Surrogate-model predictions

{"formula": "polar orthorhombic HfO2", "case": "Sc substituting for Hf next to Si substituting for Hf", "xc": "ML-estimated HSE06", "remark": "shallow levels aren't counted", "E(-2/-3) − E_VBM [eV]": 5.23}
{"formula": "α-Al2O3", "sg": "R-3c", "case": "C in place of one O atom next to S at an O site", "xc": "ML-estimated HSE06", "remark": "shallow levels aren't counted", "transition level for +6/+4 relative to the VBM [eV]": 0.89}
{"formula": "w-AlN", "case": "single Ge atom replacing Al with Mo at a site normally held by Al as its nearest neighbour", "xc": "surrogate HSE06", "remark": "shallow levels aren't counted", "transition level above valence band (+1/0) [eV]": 4.1}
{"formula": "2H-MoS2", "sg": "P63/mmc", "case": "F on S's site next to Zn on Mo's site", "xc": "ML-estimated HSE06", "remark": "shallow levels aren't counted", "thermodynamic 0/-1 level above the valence band [eV]": 0.28}
{"formula": "α-quartz SiO2", "case": "copper interstitial beside silver on the silicon site", "xc": "ML-predicted HSE06", "remark": "shallow levels aren't counted", "transition level above valence band (0/-1) [eV]": 2.64}
{"formula": "Hf0.5Zr0.5O2 in hafnia's polar orthorhombic form, with Hf and Zr in alternate (001) planes", "case": "nearest-neighbour configuration of Ca on the Hf sublattice and the Be_Zr substitutional defect", "xc": "estimated HSE06", "remark": "shallow levels aren't counted", "position of the -1/-2 level above the VBM [eV]": 1.45}
{"formula": "wurtzite GaN", "sg": "P63mc", "case": "one Sc atom in place of a host Ga atom in the first coordination shell of the W-on-Ga substitution", "xc": "ML-predicted HSE06", "remark": "shallow levels aren't counted", "+2/+1 level, VBM-referenced [eV]": 1.88}
{"formula": "bixbyite Y2O3", "case": "extra, interstitial C atom beside a missing O atom", "xc": "ML-estimated HSE06", "remark": "shallow levels aren't counted", "thermodynamic +6/+4 level above the valence band [eV]": 1.35}
{"formula": "monoclinic ZrO2", "case": "F at a site normally held by O adjacent to the O interstitial", "xc": "ML-HSE06", "remark": "shallow levels aren't counted", "transition level above valence band (+2/+1) [eV]": 0.73}
{"formula": "4H-SiC", "case": "nearest-neighbour pair of a single C atom replacing Si and the Ag_C substitutional defect", "xc": "ML-predicted HSE06", "remark": "shallow levels aren't counted", "-2/-3 level, VBM-referenced [eV]": 2.96}
{"formula": "bixbyite In2O3", "case": "nearest-neighbor pair of a F interstitial and substitutional Sr on the In sublattice", "xc": "estimated HSE06", "remark": "shallow levels aren't counted", "0/-1 level relative to the VBM [eV]": 0.89}
{"formula": "HfSiO4", "sg": "I41/amd", "case": "Mg_Hf-Zr_Hf complex", "xc": "ML-HSE06", "remark": "shallow levels aren't counted", "ε(-2/-3) − E_V [eV]": 6.82}